Estimates, from a fitted model

For each compound: ML-estimated work function [eV]; ML-estimated coefficient of linear thermal expansion [10⁻⁶/K]
La0.24Ca0.76B6, 2.61, 5.1
SmGd3O6, 3.87, 9.3
Mn2Ca5Sb5F, 3.40, 16.9
Se0.95O0.05, 4.91, 31.4
PtFeSe3, 5.16, 13.4
Tb0.05Nd0.95, 3.14, 13.1
Nd0.2La0.8B6.09, 2.69, 6.1
Ga4Ca, 3.82, 18.6
Ba0.3Sr0.7TiO3, 4.31, 10.1
Sn4.008P2.8324As0.0876 [R-3m], 4.62, 15.3
Fe2CsP2, 1.55, 17.1
Sn6Pr, 4.12, 17.0
Ga6Sm, 4.03, 16.6
Br4Ca, 5.41, 30.9
Sm4K6S5I18Cl8, 4.78, 32.7
VGaMgO5 [P2_1/c, monoclinic], 5.31, 8.7
Sr1.9Eu0.1Si5N8, 3.96, 5.2
AgCoS2, 5.21, 9.3
V3Te2, 4.21, 14.6
Co4Nb2Ge, 4.50, 10.0
PtZnO2, 5.36, 7.0
NiCSN, 5.25, 14.7